Neural-network predictions (not first-principles results).

tetragonal LaW₂Ge₂ in I4/mmm was studied in ML-r2SCAN meta-GGA, where its elastic constant C13 equals 96 GPa.
Within ML-r2SCAN meta-GGA, a neutral tungsten monovacancy in hexagonal NbW₆Ge₆ in P6/mmm (W-rich growth conditions) is found to have a formation energy before relaxation of 1.00 eV.
Within ML-r2SCAN meta-GGA, Mn6Cu12O in R-3m is found to have a shear sound velocity of 2.72 km/s.
Within ML-HSE06 hybrid DFT, a (100) slab of monoclinic RbLi₂(OH)₃ in P2₁/m (from the bulk band edges) is found to have a CBM depth below vacuum of -0.90 eV.
Within ML-r2SCAN meta-GGA, monoclinic lanthanum beryllate in C2/c is found to have a vibrational Helmholtz free energy at 200 K of 65.1 meV per atom.
MgAu2In2 in P-3m1 was studied in ML-r2SCAN meta-GGA, where its product of resistivity and electron mean free path along the least favourable axis equals 21.7 ×10⁻¹⁶ Ω m².
Within ML-r2SCAN shifted to the HSE06 gap, triclinic Na₃LiLa₃YTe₈ in P1̄ is found to have a long-wavelength limit of the optical refractive index n∞ of 2.61.
Within ML-r2SCAN+U shifted to the HSE06 gap, monoclinic CePaTi₂Sn₂O₁₂ in C2 is found to have an estimated onset–gap separation (E_onset − E_gap) of 0.055 eV.
WNi6Sb in Pmm2 was studied in ML-r2SCAN meta-GGA, where its reflectance at 633 nm equals 60.4 %.
monoclinic K₂RhAtO₆ in C2/m was studied in ML-HSE06 hybrid DFT, where its estimated band gap with SOC equals 1.66 eV.
orthorhombic Ag₆TlSe in Cmcm was studied in ML-r2SCAN+rVV10, where its imaginary part of the dielectric constant due to interband transitions at 1.5 eV equals 23.3.
trigonal Cs₂Ba₂Mn₃TeO₁₂ in P3̄m1 was studied in ML-r2SCAN+U+rVV10, where its maximum atomic magnetic moment μ_max equals 2.75 μB.
Within ML-HSE06 hybrid DFT, monoclinic NaGePaS₅ in P2₁/c is found to have an electronic part of the polarisability (αel) of 27.9 Å³ per formula unit.
tetragonal La₂IrMgC in P4/mmm was studied in ML-r2SCAN meta-GGA, where its maximum plasma frequency equals 4.58 eV.
Within ML-r2SCAN+rVV10, orthorhombic CsCdPuTe₃ in Cmcm is found to have a ρ of 6.34 g/cc.
rhombohedral Ca₆Sc₃Al₃N₁₀ in R3m was studied in ML-HSE06 hybrid DFT, where its net magnetization equals 0.000 Bohr magnetons per atom.